Machine-learning estimates, not calculations

bulk 2H-WS2, complex of a lanthanum atom occupying a tungsten site and molybdenum on the tungsten site
functional: ML-HSE06
association energy for La_W(0) + Mo_W(0) → La_W–Mo_W(0): 0.03 eV

InGaZnO4 [P2/m], nearest-neighbour pair of S occupying one O site and P substituting for Zn, an ordered alloy
functional: ML-HSE06
remark: shallow levels aren't counted
(+5/+3) level measured from the valence band maximum: 0.41 eV

BAs [F-43m], interstitial zirconium diffusion, zinc-blende, charge +2
functional: surrogate r2SCAN
hopping barrier for long-range diffusion: 2.56 eV

β-Ga2O3, Ca_Ga substitutional defect paired with a single N interstitial at nearest-neighbour distance
functional: ML-estimated HSE06
remark: shallow levels aren't counted
transition level below conduction band (-1/-2): 0.94 eV

HfZrO4 [Pc], As on the O sublattice immediately neighbouring the Mg-on-Hf substitution, an ordered alloy
functional: ML-HSE06
remark: shallow levels aren't counted
distance of the +1/-1 level below the conduction band: 2.77 eV

wurtzite ZnO [P63mc], Zr_Zn-Fe_i complex
functional: ML-estimated HSE06
binding energy (positive if they attract) (Zr_Zn(+2) + Fe_i(0) + e⁻ → Zr_Zn–Fe_i(+1)): 0.08 eV

Si2N2O [Cmc21], O on the N sublattice and the B-on-Si substitution on neighbouring sites
functional: ML-HSE06
binding energy (positive if they attract) (between neutral defects): 5.95 eV

sapphire (Al2O3), complex of an extra Ni atom between lattice sites and a single Be atom replacing Al at nearest-neighbour separation
functional: ML-HSE06
remark: shallow levels aren't counted
transition level for 0/-1 relative to the VBM: 4.97 eV

alpha-quartz SiO2 [P3221], complex of one Sb atom in place of a host Si atom and substitutional Ge on the Si site at nearest-neighbour separation
functional: ML-estimated HSE06
pair binding energy for a Fermi level at mid-gap: -0.01 eV

zinc-blende GaSb, Te-on-Sb substitution with Mo occupying one Ga site as its nearest neighbour
functional: surrogate HSE06
remark: shallow levels aren't counted
transition level above valence band (+2/+1): 0.09 eV

AlAs [F-43m], P_int in charge state -1, zinc-blende
functional: surrogate r2SCAN
migration energy: 0.92 eV

ZnTe [F-43m], mobile interstitial Pt in charge state 0, zinc-blende
functional: ML-r2SCAN
activation energy for migration: 0.63 eV

zinc-blende SiGe, substitutional O on the Ge sublattice paired with substitutional Sr on the Ge sublattice, an ordered alloy
functional: ML-HSE06
binding energy for O_Ge(+1) + Sr_Ge(0) → O_Ge–Sr_Ge(+1): 1.93 eV

zinc-blende GaP [F-43m], first-neighbour pair formed by Ca substituting for Ga and Y at a site normally held by Ga
functional: ML-predicted HSE06
binding energy with the Fermi level at the conduction band's bottom: -0.09 eV

rhombohedral LaAlO3, Lu at a La site paired with a V_La vacancy
functional: ML-estimated HSE06
remark: shallow levels aren't counted
-2/-3 level relative to the VBM: 0.85 eV

wurtzite GaN [P63mc], V_Ga-Li_i pair
functional: ML-predicted HSE06
remark: shallow levels aren't counted
energy of the -1/-2 transition above the valence band top: 1.47 eV

ceria (CeO2) [Fm-3m], iron in place of one cerium atom next to tin at a cerium site
functional: estimated HSE06
stabilization energy of the pair in Fe_Ce(-1) + Sn_Ce(0) → Fe_Ce–Sn_Ce(-1): 0.19 eV

polar orthorhombic HfO2, Br_O–V_O pair in the +3 charge state
functional: estimated HSE06
long-range migration barrier: 1.84 eV

InP [F-43m], interstitially diffusing Te [-2], zinc-blende
functional: ML-predicted HSE06
migration energy: 1.11 eV

zinc-blende GaAs, Nb_Ga bound to a nearest-neighbour Ga vacancy in charge state -1
functional: surrogate r2SCAN
rate-limiting migration barrier: 2.06 eV

bixbyite In2O3 [Ia-3], Be on In's site next to Cl on O's site
functional: estimated HSE06
remark: shallow levels aren't counted
position of the +2/+1 level above the VBM: 0.51 eV

h-BN [P63/mmc], C on B's site next to Li on B's site
functional: surrogate HSE06
binding energy for all-neutral constituents: 3.91 eV

zinc-blende ZnS, Sr_Zn substitution paired with an iron interstitial
functional: surrogate HSE06
remark: shallow levels aren't counted
+1/0 thermodynamic level (from VBM): 2.18 eV

TiSi2, Ca_Ti–V_Ti complex, C54
functional: ML-r2SCAN
diffusion barrier: 3.81 eV

diamond-cubic Ge [Fd-3m], nearest-neighbour configuration of the Ge vacancy and the Co-on-Ge substitution
functional: ML-estimated HSE06
pair binding energy (Co_Ge(0) + v_Ge(0) → Co_Ge–v_Ge(0)): 1.29 eV

CuAu-type InGaAs2, substitutional Sc on the Ga site next to W occupying one Ga site, an ordered alloy
functional: ML-predicted HSE06
neutral-state association energy: 0.05 eV

rutile SnO2, Cl_O-Fe_i complex
functional: estimated HSE06
charge-neutral pair binding energy: 0.11 eV

YOF [R-3m], diffusing B interstitials with charge +1, rhombohedral
functional: ML-predicted r2SCAN
kinetic barrier to long-range diffusion: 0.98 eV

wurtzite AlN, La_Al-Be_i complex
functional: ML-predicted HSE06
complex binding energy for total charge 0: 0.41 eV

cubic Y2O3 [Ia-3], one C atom in an interstitial position as a nearest neighbour of one C atom in place of a host O atom
functional: estimated HSE06
remark: shallow levels aren't counted
transition level above valence band (-1/-2): 4.33 eV

hexagonal La2O3, zinc at a lanthanum site beside carbon at a lanthanum site
functional: ML-estimated HSE06
binding energy (positive if they attract) (between neutral defects): 4.65 eV

4H-SiC, complex of one B atom in place of a host C atom and the Sn-on-Si substitution at nearest-neighbour separation
functional: surrogate HSE06
energy gain upon B_C(-1) + Sn_Si(0) → B_C–Sn_Si(-1): 0.1 eV